Machine-learning estimates, not calculations

Within estimated r2SCAN+rVV10, cubic SrPd2(111) on top of cubic YH2(111) is found to have an ideal work of separation (W_sep) of 1.48 J m⁻².
Within estimated r2SCAN+rVV10, trigonal SnSe2(0001) on top of trigonal Ba5Nb4O15(0001) is found to have an ideal work of separation (W_sep) of 0.36 J m⁻².
Within estimated r2SCAN+rVV10, hexagonal WC(11-20) on top of tetragonal ZrH2(101) is found to have an ideal work of separation (W_sep) of 3.55 J m⁻².
Within estimated r2SCAN+rVV10, tetragonal In(001) on top of cubic V(110) is found to have an ideal work of separation (W_sep) of 2.64 J m⁻².
Within estimated r2SCAN+rVV10, cubic Al(100) on top of orthorhombic Na2PtO2(010) (remark: this method failed a lab check: work of separation) is found to have an ideal work of separation (W_sep) of 1.05 J m⁻².
Within estimated r2SCAN+rVV10, rhombohedral As(0001) on top of tetragonal GeO2(110) (remark: this method failed a lab check: work of separation) is found to have an ideal work of separation (W_sep) of 0.39 J m⁻².
Within estimated r2SCAN+rVV10, P63/mmc Tc(10-10) on Pm-3m YMg(110) is found to have an ideal work of separation (W_sep) of 3.41 J m⁻².
Mo(110) on KMgF3(110) (cubic perovskite structure) was studied in estimated r2SCAN+rVV10 (remark: this method failed a lab check: a work of adhesion's change between two substrates), where its separation work equals 0.73 J m⁻².